Provenance: each value below was estimated by a machine-learned model emulating the named method, and none was calculated or measured. Some random noise has been added.

Within the ML-predicted DFT (r2SCAN) approximation, the segregation energy (energy change on moving the dopant from inside the semiconductor to its most stable interface site) for a single sodium interstitial at the interface between dizirconium silicide (relaxed from COD 2310931) and silicon(111) (remark: an idealized interface) takes the value -1.1 eV.
Property: best-site segregation energy; system: carbon on the Si sublattice at the silicon(100) face beneath a layer of Pd2As (remark: an idealized interface); ML-predicted DFT (r2SCAN) value: -0.5 eV.
For a system consisting of Y on Al's site next to interstitial Zn in theta-Al2O3 (C2/m), the ML-predicted hybrid DFT (HSE06) binding energy Eb for neutral defects (energy cost of separating the pair) is about 0.0 eV.
Based on ML-predicted hybrid DFT (HSE06), the interstitial detachment energy (cost of moving the added interstitial far from the cluster, all species neutral) for the Zn_i defect bound to a complex of one vacancy and one Mg on adjoining lattice sites in diamond-cubic Ge (Fd-3m) is estimated at 2.90 eV.
Note that the ML-predicted hybrid DFT (HSE06) pairing energy (neutral defects, energy cost of separating the pair) for a defect pair of a substitutional Li dopant and Cu at an interstitial site in carbon (C) (#227) is about 10.5 eV.
Within ML-predicted r²SCAN+rVV10, the relaxed film-substrate work of separation for an interface holding fluorine impurities at 2.5e14 cm⁻² between lead(111) and yttrium fluoride (111) (remark: this method failed a lab check: a work of adhesion's change between two substrates) comes to 0.81 J m-2.
Estimated binding energy (positive if they attract) (between neutral defects) for an As_Zn-S_i pair in IGZO (P2/m, long-range-ordered alloy) (ML-predicted hybrid DFT (HSE06)): about 2.7 eV.
Based on ML-predicted DFT (r2SCAN), the energy of segregation (dopant at the optimal interface site minus dopant in the semiconductor) for the antimony-on-Ge substitution placed at the PdCu-on-germanium(100) interface (remark: an idealized interface) is estimated at about -1.6 eV.
Entry for an As monovacancy complexed with Re at the Ga position (VAs–ReGa) in CuAu-I ordered GaInAs2 (ordered alloy): ML-predicted hybrid DFT (HSE06) Eb for neutral defects (positive if bound) = 0.0 eV.
The relaxed separation work (lower of the values for leaving the impurity on the film or on the substrate) that ML-predicted DFT (r2SCAN) assigns to an interface holding sulfur at 0.75 monolayer coverage between platinum(111) and α-cristobalite-structured silica(001) (remark: not checked against measurements) is 0.26 J m-2.
In the ML-predicted hybrid DFT (HSE06) description of a monovacancy with one Te and two Ga substituted in its first shell in germanium (remark: all defects neutral), the total binding energy is 3.35 eV.
